Estimates, from a fitted model

Columns: ML-estimated highest phonon frequency [cm⁻¹]; ML-estimated volume per atom [Å³]; ML-estimated total thermal conductivity [W/mK]
RbPdC2 = 2178 24.2 4.73
LaMg2NbN4 = 801 13.99 4.36
GaZnO2 = 644 12.50 14.9
HoScS3 = 358 21.0 1.57
H3Sc = 1573 7.72 12.3
CeIn2Pt (P4/nmm, #129) = 175 23.2 13.0
Ag3NbO8 = 775 12.93 3.79
SrMg(CO3)2 = 1472 11.31 3.14
NaKPdC2 = 1828 21.3 3.35
Sb2Te2AsI5 = 201 37.0 0.51
Mn2.0655Sr0.3645Fe0.47Ca0.12Al1.98Si3O12 = 1018 10.04 4.28
Rb4Zr3F16 = 595 16.82 1.59
As1.9In0.1S3 (P21/c, #14) = 399 23.9 1.47
VFeSO7 = 1305 12.80 3.10
Li2CuMo2PtO10 = 912 11.80 2.21
K3AsS4 = 434 28.0 1.23
Fm-3m Rb2TiF6 = 637 16.70 1.59
CuS2Cl = 429 21.4 1.91
Dy15S22 = 333 21.5 2.01
Ba2GdTaO6 = 774 15.35 2.83
RbNa5Zn8O11 = 643 13.22 3.03
TaCrC = 694 11.42 18.0
KBr0.84Cl0.16 = 143 35.2 2.66
Lu8.75Cd4.25Pd (P63/mmc, #194) = 170 25.2 10.8